Output of a DFT surrogate (not first-principles results):

When orthorhombic CrSBr(001) on top of tetragonal Cu2ZnSiTe4(001) is calculated with ML-r2SCAN+rVV10 with HSE06 band edges, the barrier height for electrons going from Cu2ZnSiTe4 to CrSBr is -0.62 eV.
We ran ML-r2SCAN+rVV10 with HSE06 band edges on tetragonal PtS(110) on top of cubic IrP3(100) and found that its barrier height for electrons going from IrP3 to PtS is -0.21 eV.